ML estimates for known or invented materials (not calculations).

Calculations on Cu3Ga(112) (I4/mmm) with ML-r²SCAN yield a work function of 4.82 eV.
With ML-r2SCAN with HSE06 band edges, we obtain for F_S in Cu3Bi2Cs3S6 (P2/c) (in the growth that favours it most) (remark: further charges may be stable) a formation energy ΔE_f with the Fermi level at the center of the bandgap of 1.07 eV.
With ML-r²SCAN, we obtain for Va_Sc[0] in Sc10Se13 (Fm-3m) (Sc-rich) an E_form of 1.20 eV.
Calculations on Ti3SrB2SO13 (P213) with ML-r²SCAN (remark: without LO-TO splitting) yield an ω_max(Γ) of 1431 1/cm.